Estimated by a model fitted to DFT

ordered Hf₀.₅Zr₀.₅O₂ [Pc, #7], C–B complex (C_Zr–B_Zr), an ordered alloy by ML-predicted hybrid DFT (HSE06) → binding energy (positive if they attract) (between neutral defects) 1.16 eV